Formula, Symmetry, Case, Method, Surface energy [J/m²]
La3Rh4Sn4, Immm, (110) surface, ML-r²SCAN, 1.1
Fe3PdAl4, P4/mmm, (110) surface, ML-PBEsol, 2.2
Ru3Ta(101) surface, "I4/mmm, tetragonal", -, ML-r²SCAN, 2.9
Fe2Ir2CuGa7, C2, (010) surface, ML-r²SCAN, 1.3
Hg3Tb6Te8Se4(100) surface, "Amm2, orthorhombic", -, ML-r2SCAN+rVV10, 0.5
MgZrNiZn, F-43m, (110) surface, ML-r²SCAN, 1.5
AlCo2Nd(201) surface, "C2/m, monoclinic", -, ML-r²SCAN, 1.4
Sc2Pd, Pnma, (001) surface, ML-r²SCAN, 1.4
C10H10F3NO7, P-1, (001) surface, ML-r2SCAN+rVV10, 0.2
In3Pd2La3(20-21) surface, "P-62m, hexagonal", -, ML-r²SCAN, 0.9
MoBi3O(100) surface, "Pm-3m, cubic", -, ML-r2SCAN+rVV10, 0.4
AuPdHf6(110) surface, "Pm-3, cubic", -, ML-r²SCAN, 2.1
BaLiGe2(100) surface, "Pnma, orthorhombic", -, ML-r²SCAN, 0.7
Pt3Sc(221) surface, "Pm-3m, cubic", -, ML-r2SCAN+rVV10, 2.5
CaLaAg2, Fm-3m, (110) surface, ML-r2SCAN+rVV10, 0.9
TiLa2Te(10-11) surface, "P63/mmc, hexagonal", -, ML-r²SCAN, 0.7
Re3VC2(10-11) surface, "P63/mmc, hexagonal", -, ML-PBEsol, 3.6
TlErO2, Pna21, (100) surface, ML-r²SCAN, 0.5
LiScO2, I-42d, (110) surface, ML-r2SCAN+rVV10, 1.3
Zn4Cu(211) surface, "I4/m, tetragonal", -, ML-PBEsol, 1.1
Ti2MgCaO6(0001) surface, "R3, rhombohedral", -, ML-r²SCAN, 1.1
Nb6Si3Ge2Au3(100) surface, "P21, monoclinic", -, ML-r²SCAN, 1.5
Sc2BaS4(100) surface, "Fd-3m, cubic", -, ML-r2SCAN+rVV10, 0.6
Ta3Ga3N8(010) surface, "P21/c, monoclinic", -, ML-r²SCAN, 1.3